| Crystal | Functional | Remark | Elastic modulus (E) [GPa] |
|---|---|---|---|
| a-Co0.84Si0.09P0.07 | ML-r2SCAN | a learned potential made the glass; the modulus is about 15% above a fully relaxed glass's | 162 |
| non-crystalline Hf0.92W0.08O2.08 | ML-r2SCAN+rVV10 | a learned potential made the glass | 133 |